## InAs/Zn₀.₉₃₇₅Mg₀.₀₆₂₅Se₀.₁₈₇₅Te₀.₈₁₂₅ heterojunction (substrate: InP(001))
ML-HSE06+SOC results
remark: this method failed a lab check
electron barrier from the first layer into the second: 1.4 eV

## monoclinic Bi₄CoAl₇O₁₈ (P2)
ML-r2SCAN+U results
hole mass: 6 m_e